Values estimated by a neural network (not calculations).

Task: estimate the ML-r2SCAN+U and HSE06 result for NaCoGaF6 (P-31c).
Answer: ε∞ 2.02

Q: What does ML-r2SCAN give for HfOSr (P3m1)?
A: The formation enthalpy is -1.89 eV/atom.

Q: What does ML-HSE06 give for amorphous Ga–As–Se–S (8 at.% Ga, 43 at.% As, 33 at.% Se and 16 at.% S) (remark: a learned potential made the glass)?
A: The estimated E_gap (excl. tail states) is 2.07 eV.

Q: What does ML-r2SCAN give for the (10-10) facet of Ce7Pt3 (P63mc)?
A: The surface energy is 0.96 J/m2.